Task: estimate the ML-r2SCAN meta-GGA result for intermetallic Hf6AlCo4Ni9 (#162).
Answer: volume dependence of the magnetic moment, ∂ln m/∂ln V 2.47